junction between Si1−xGex (x = 0.25) and Si, strained to Ge (110) / ML-HSE06+SOC (remark: this method failed a lab check) / valence band offset ΔE_v (positive if lower in Si) 0.1 eV
CsLa3HfCCl8 in P21 / ML-HSE06 / predicted band gap E_g 0.9 eV
NiTe2/single-layer Bi2Se3 / ML-r²SCAN+rVV10 / ideal work of separation (unrelaxed) 0.3 J/m2
PdSn4/GaN(10-10) Schottky contact / ML-r²SCAN with HSE06 band edges (remark: this method failed a lab check) / φ_Bn 1.1 eV